These calculated values have been blurred a little, so none is exact

{"compound": "zinc-blende BN", "system": "C substituting for B adjacent to a single H interstitial", "method": "approximate HSE06", "defect-pair binding energy for C_B(+1) + H_i(-1) → C_B–H_i(0) [eV]": 2.91}
{"compound": "Hf0.5Zr0.5O2 in hafnia's polar orthorhombic form, with Hf and Zr in alternate (001) planes", "system": "Mg_Hf-N_O pair", "method": "approximate HSE06", "remark": "the host may rearrange around Mg_Hf–N_O(0); the host may rearrange around Mg_Hf(0)", "binding energy, neutral complex from neutral partners [eV]": 2.83}
{"compound": "theta-Al2O3", "system": "substitutional Hf on the Al sublattice beside Ga in place of one Al atom", "method": "approximate HSE06", "binding energy for Ga_Al(0) + Hf_Al(-1) → Ga_Al–Hf_Al(-1) [eV]": 1.2}
{"compound": "zinc-blende GaAs", "space_group": "F-43m", "system": "Cu at a site normally held by Ga adjacent to a single Mg atom replacing Ga", "method": "approximate HSE06", "binding energy (positive if they attract) (between neutral defects) [eV]": 0}
{"compound": "wurtzite GaN", "system": "C on Ga's site next to C on Ga's site", "method": "approximate HSE06", "neutral-state association energy [eV]": 2.12}
{"compound": "4H-SiC", "system": "B_Si substitution paired with a Be atom occupying a Si site", "method": "approximate HSE06", "charge-neutral pair binding energy [eV]": 0.83}
{"compound": "zinc-blende AlAs", "system": "O on As's site next to a vacancy of As", "method": "approximate HSE06", "remark": "the host may rearrange around O_As–v_As(+2); O_As–v_As can rearrange into a lower defect", "complex binding energy for total charge +2 [eV]": -0.03}
{"compound": "InGaZnO4", "space_group": "P2/m", "system": "Li on Zn's site next to interstitial H, an ordered alloy", "method": "approximate HSE06", "binding energy (Fermi level at the valence band's top) [eV]": 0.57}
{"compound": "Si2N2O", "space_group": "Cmc21", "system": "C_N-V_O complex", "method": "approximate HSE06", "binding energy (positive if they attract) (Fermi level at the valence band's top) [eV]": -0.5}
{"compound": "alpha-quartz SiO2", "space_group": "P3221", "system": "Cu interstitial paired with one N atom in place of a host O atom at nearest-neighbour distance", "method": "approximate HSE06", "pair binding energy at total charge 0 [eV]": 2.33}
{"compound": "ferroelectric orthorhombic HfO2", "system": "Ta occupying one Hf site next to La occupying one Hf site", "method": "approximate HSE06", "fixed-charge binding energy (q = -3) [eV]": 0.36}
{"compound": "bulk 2H-MoS2", "system": "titanium atom occupying a molybdenum site beside fluorine substituting for sulfur", "method": "approximate HSE06", "complex binding energy, F_S(+1) + Ti_Mo(-1) → F_S–Ti_Mo(0) [eV]": 1.11}